Neural-network predictions for real and hypothetical materials (not simulated directly)

Sr₂SeBr₂ (R3̄m, No. 166) by ML-r²SCAN+rVV10 -> ΔHf -2.39 eV per atom
Cu₃O₂(SO₄) (R3, No. 146) by ML-r²SCAN+U -> ΔHf -1.00 eV per atom
BeHgGe₃Se₆O₂ (I4̄2m, No. 121) by ML-r2SCAN -> ΔHf -0.77 eV per atom
Ca2TiReO6 (P21/m) by ML-r²SCAN+U -> ΔHf -2.92 eV per atom
Li₃UPu₂S₆ (C2/m, No. 12) by ML-r2SCAN -> ΔHf -1.87 eV per atom
ScGe3N5 (Pnma) by ML-HSE06 -> ΔHf -0.41 eV per atom
Sr₅Au₅Si (P6̄m2, No. 187) by ML-r2SCAN -> ΔHf -0.69 eV per atom
ZrNbN₃ (Ibca, No. 73) by ML-r2SCAN -> ΔHf -1.42 eV per atom